{"compound": "SrAg4Au2", "space_group": "Cmmm, No. 65", "method": "ML-DFT (r2SCAN)", "R(650 nm) [%]": 71.5}
{"compound": "Y3Ag2In", "space_group": "P-3m1, No. 164", "method": "ML-DFT (r2SCAN)", "R(650 nm) [%]": 48.4}